Surrogate-model predictions

formula	functional	remark	work of separation [J/m²]
cubic CdF₂(111)/hexagonal Na₃As(0001)	ML-estimated r2SCAN+rVV10	-	0.8
SnSe(100) [Pnma]/rhombohedral LaAlO₃(0001)	ML-estimated r2SCAN+rVV10	-	0.6
W(110) [Im3̄m]/tetragonal NbAs(001)	ML-estimated r2SCAN+rVV10	-	5
cubic KCl(100)/cubic TbNiSb(100)	ML-estimated r2SCAN+rVV10	-	0.7
hexagonal Ti(101̄0)/tetragonal TiH₂(101)	ML-estimated r2SCAN+rVV10	-	3.2
monoclinic ZrTe₃(101̄)/orthorhombic LaLuO₃(100)	ML-estimated r2SCAN+rVV10	this method failed a lab check: work of separation	0.9
cubic Co₂MnSn(100)/tetragonal PdHg(101)	ML-estimated r2SCAN+rVV10	-	3.1
P-3m1 NiTe2(0001) on Fm-3m Rh2P(111)	ML-estimated r2SCAN+rVV10	-	1.8
orthorhombic Pd₃S(001)/cubic ScRh₃(100)	ML-estimated r2SCAN+rVV10	-	3.4
R-3c Ga2O3(0001) on P-3c1 Mg4Ta2O9(0001)	ML-estimated r2SCAN+rVV10	-	2.3
tetragonal Co₂B(101)/rhombohedral Y₂C(0001)	ML-estimated r2SCAN+rVV10	-	3.7
interface between Au(001) and Al-terminated LiAlO₂(101) (γ-LiAlO2 structure)	ML-estimated r2SCAN+rVV10	this method failed a lab check: a work of adhesion's change between two substrates	0.9
interface between Ni(111) and Ca-terminated CaZrO₃(010) (orthorhombic perovskite structure)	ML-estimated r2SCAN+rVV10	this method failed a lab check: a work of adhesion's change between two substrates	1.4
orthorhombic SrZrO₃(010)/cubic Mg₃NF₃(100)	ML-estimated r2SCAN+rVV10	-	2.6
orthorhombic NiSi(001)/rhombohedral KLaO₂(0001)	ML-estimated r2SCAN+rVV10	this method failed a lab check: work of separation	0.5
P-3m1 PtSe2(0001) on Pmn21 Cu2MgSiS4(010)	ML-estimated r2SCAN+rVV10	this method failed a lab check: work of separation	0.4